Estimates, from a fitted model

# ML-estimated atomic volume [Å³]; ML-estimated thermal conductivity [W/(cm K)]; ML-estimated Debye characteristic temperature [kelvin]
CsH2C5ClF 16.24 0.0156 190
GaBr3O9 14.77 0.0194 260
Ru1 Sb1 Ti1 (space group P6̄2m, no. 189) 18.37 0.076 290
Br1 Li1 Se3 (space group Pmna, no. 53) 25.7 0.0094 160
Ba1 Ge1 Sr1 36.1 0.0079 190
Nb1 P2 S6 24.0 0.0303 200
Ti5H8PbCl4O2 13.01 0.0178 300
Ba2Nb3I14 38.3 0.0051 120